Q: What does an ML model of a dielectric-dependent hybrid with spin–orbit coupling give for the junction between CaSnO₃ and LaSc₀.₅Ga₀.₅O₃ (substrate: CaSnO₃(001)) (remark: this method failed a lab check)?
A: The electron barrier from the first layer into the second is 2.38 eV.

Task: estimate the ML model of a dielectric-dependent hybrid with spin–orbit coupling result for the junction between β-Ga₂O₃ and β-Al₀.₂₅In₀.₅Ga₁.₂₅O₃ (substrate: β-Al₀.₂₅Ga₁.₇₅O₃(010)) (remark: this method failed a lab check).
Answer: electron barrier from the first layer into the second -0.34 eV

Q: What does an ML model of a dielectric-dependent hybrid with spin–orbit coupling give for the junction between LaAlO₃ and NaSbO₃ (substrate: SrHf₀.₇₅Sn₀.₂₅O₃(001)) (remark: this method failed a lab check)?
A: The electron barrier from the first layer into the second is -3.01 eV.

Q: What does an ML model of a dielectric-dependent hybrid with spin–orbit coupling give for the junction between PbSnO₃ and LaScO₃ (substrate: BaSn₀.₂₅Ti₀.₇₅O₃(001)) (remark: this method failed a lab check)?
A: The electron barrier from the first layer into the second is 2.60 eV.

Q: What does an ML model of a dielectric-dependent hybrid with spin–orbit coupling give for the junction between Pb₀.₅Sr₀.₅SnO₃ and AgNbO₃ (substrate: SrTiO₃(001)) (remark: this method failed a lab check)?
A: The electron barrier from the first layer into the second is -1.12 eV.

Task: estimate the ML model of a dielectric-dependent hybrid with spin–orbit coupling result for the junction between Ca₀.₅Ba₀.₅TiO₃ and Pb₀.₅Ca₀.₅SnO₃ (substrate: KTa₀.₂₅Nb₀.₇₅O₃(001)) (remark: this method failed a lab check).
Answer: electron barrier from the first layer into the second 0.64 eV

Task: estimate the ML model of a dielectric-dependent hybrid with spin–orbit coupling result for the junction between β-Ga₁.₂₅Al₀.₇₅O₃ and β-Al₁.₂₅In₀.₅Ga₀.₂₅O₃ (substrate: β-Al₀.₇₅Ga₁.₂₅O₃(−201)) (remark: this method failed a lab check).
Answer: electron barrier from the first layer into the second -0.05 eV

Task: estimate the ML model of a dielectric-dependent hybrid with spin–orbit coupling result for the junction between CaSn₀.₅Zr₀.₅O₃ and CaZrO₃ (substrate: LaScO₃(001)) (remark: this method failed a lab check).
Answer: electron barrier from the first layer into the second -0.20 eV

Q: What does an ML model of a dielectric-dependent hybrid with spin–orbit coupling give for β-Ga2O3/β-Al1.25Ga0.75O3 on β-Al1.5In0.25Ga0.25O3(001) (remark: this method failed a lab check)?
A: The electron barrier from the first layer into the second is 1.17 eV.

Q: What does an ML model of a dielectric-dependent hybrid with spin–orbit coupling give for the junction between SrGe₀.₇₅Ti₀.₂₅O₃ and PbSnO₃ (substrate: KTaO₃(001)) (remark: this method failed a lab check)?
A: The electron barrier from the first layer into the second is -0.28 eV.

Q: What does an ML model of a dielectric-dependent hybrid with spin–orbit coupling give for the junction between PbGeO₃ and SrTiO₃ (substrate: NdGaO₃(001)) (remark: this method failed a lab check)?
A: The electron barrier from the first layer into the second is 1.99 eV.

Task: estimate the ML model of a dielectric-dependent hybrid with spin–orbit coupling result for the junction between β-Al₀.₅In₀.₂₅Ga₁.₂₅O₃ and β-AlGaO₃ (substrate: β-Al₀.₅Ga₁.₅O₃(001)) (remark: this method failed a lab check).
Answer: electron barrier from the first layer into the second 0.77 eV

Q: What does an ML model of a dielectric-dependent hybrid with spin–orbit coupling give for the junction between β-Ga₁.₇₅Al₀.₂₅O₃ and β-Ga₁.₅In₀.₅O₃ (substrate: β-AlGaO₃(001)) (remark: this method failed a lab check)?
A: The electron barrier from the first layer into the second is -0.67 eV.

Q: What does an ML model of a dielectric-dependent hybrid with spin–orbit coupling give for the junction between β-AlGa₀.₅In₀.₅O₃ and β-Al₀.₅In₀.₂₅Ga₁.₂₅O₃ (substrate: β-Al₀.₅Ga₁.₅O₃(010)) (remark: this method failed a lab check)?
A: The electron barrier from the first layer into the second is 0.23 eV.

Q: What does an ML model of a dielectric-dependent hybrid with spin–orbit coupling give for β-Al0.25In0.25Ga1.5O3/β-Al0.5Ga1.5O3 on β-Al1.25Ga0.75O3(001) (remark: this method failed a lab check)?
A: The electron barrier from the first layer into the second is 0.49 eV.

Task: estimate the ML model of a dielectric-dependent hybrid with spin–orbit coupling result for the junction between KTaO₃ and Pb₀.₅Ca₀.₅SnO₃ (substrate: K₀.₅Ag₀.₅Ta₀.₅Nb₀.₅O₃(001)) (remark: this method failed a lab check).
Answer: electron barrier from the first layer into the second 0.48 eV

Task: estimate the ML model of a dielectric-dependent hybrid with spin–orbit coupling result for the junction between Y₀.₅Bi₀.₅Al₀.₅Lu₀.₅O₃ and YSc₀.₂₅Al₀.₇₅O₃ (substrate: LaAlO₃(001)) (remark: this method failed a lab check).
Answer: electron barrier from the first layer into the second 1.81 eV

Task: estimate the ML model of a dielectric-dependent hybrid with spin–orbit coupling result for Ba0.5Sr0.5HfO3/LaGa0.75Sc0.25O3 on SrSnO3(001) (remark: this method failed a lab check).
Answer: electron barrier from the first layer into the second 0.72 eV

Q: What does an ML model of a dielectric-dependent hybrid with spin–orbit coupling give for the junction between β-Al₁.₂₅In₀.₂₅Ga₀.₅O₃ and β-Ga₁.₇₅Al₀.₂₅O₃ (substrate: β-Al₀.₅Ga₁.₅O₃(010)) (remark: this method failed a lab check)?
A: The electron barrier from the first layer into the second is -0.49 eV.

Q: What does an ML model of a dielectric-dependent hybrid with spin–orbit coupling give for the junction between β-AlGa₀.₇₅In₀.₂₅O₃ and β-Ga₀.₅Al₁.₅O₃ (substrate: β-Al₁.₂₅In₀.₂₅Ga₀.₅O₃(010)) (remark: this method failed a lab check)?
A: The electron barrier from the first layer into the second is 0.92 eV.

Task: estimate the ML model of a dielectric-dependent hybrid with spin–orbit coupling result for the junction between PbTiO₃ and LaScO₃ (substrate: SrTiO₃(001)) (remark: this method failed a lab check).
Answer: electron barrier from the first layer into the second 2.80 eV

Q: What does an ML model of a dielectric-dependent hybrid with spin–orbit coupling give for the junction between CaHfO₃ and NaSbO₃ (substrate: LSAT(001)) (remark: this method failed a lab check)?
A: The electron barrier from the first layer into the second is -3.74 eV.

Task: estimate the ML model of a dielectric-dependent hybrid with spin–orbit coupling result for PbHf0.25Ti0.75O3/CaSnO3 on K0.5Ag0.5NbO3(001) (remark: this method failed a lab check).
Answer: electron barrier from the first layer into the second 0.68 eV

Task: estimate the ML model of a dielectric-dependent hybrid with spin–orbit coupling result for the junction between KTaO₃ and SrHfO₃ (substrate: BaSnO₃(001)) (remark: this method failed a lab check).
Answer: electron barrier from the first layer into the second 2.40 eV

Task: estimate the ML model of a dielectric-dependent hybrid with spin–orbit coupling result for the junction between β-Ga₂O₃ and β-Ga₀.₇₅Sc₁.₂₅O₃ (substrate: β-Al₀.₅In₀.₂₅Ga₁.₂₅O₃(001)) (remark: this method failed a lab check).
Answer: electron barrier from the first layer into the second 1.30 eV

Task: estimate the ML model of a dielectric-dependent hybrid with spin–orbit coupling result for the junction between Ag₀.₅K₀.₅TaO₃ and Ca₀.₅Sr₀.₅ZrO₃ (substrate: BaTiO₃(001)) (remark: this method failed a lab check).
Answer: electron barrier from the first layer into the second 1.85 eV

Task: estimate the ML model of a dielectric-dependent hybrid with spin–orbit coupling result for the junction between Na₀.₅K₀.₅NbO₃ and CaTiO₃ (substrate: BaTiO₃(001)) (remark: this method failed a lab check).
Answer: electron barrier from the first layer into the second 0.68 eV

Q: What does an ML model of a dielectric-dependent hybrid with spin–orbit coupling give for the junction between PbSnO₃ and Ba₀.₅Pb₀.₅Zr₀.₇₅Ge₀.₂₅O₃ (substrate: BaSn₀.₅Ge₀.₅O₃(001)) (remark: this method failed a lab check)?
A: The electron barrier from the first layer into the second is 1.38 eV.

Q: What does an ML model of a dielectric-dependent hybrid with spin–orbit coupling give for the junction between LaSc₀.₅Al₀.₅O₃ and KTaO₃ (substrate: KTaO₃(001)) (remark: this method failed a lab check)?
A: The electron barrier from the first layer into the second is -2.63 eV.

Task: estimate the ML model of a dielectric-dependent hybrid with spin–orbit coupling result for BaHf0.5Ge0.5O3/PbSnO3 on SrTiO3(001) (remark: this method failed a lab check).
Answer: electron barrier from the first layer into the second -2.58 eV

Q: What does an ML model of a dielectric-dependent hybrid with spin–orbit coupling give for the junction between β-Al₀.₂₅In₀.₅Ga₁.₂₅O₃ and β-Ga₀.₅Al₁.₅O₃ (substrate: β-Al₀.₅In₀.₂₅Ga₁.₂₅O₃(010)) (remark: this method failed a lab check)?
A: The electron barrier from the first layer into the second is 1.71 eV.

Q: What does an ML model of a dielectric-dependent hybrid with spin–orbit coupling give for the junction between LaScO₃ and Na₀.₅K₀.₅NbO₃ (substrate: LaScO₃(001)) (remark: this method failed a lab check)?
A: The electron barrier from the first layer into the second is -3.07 eV.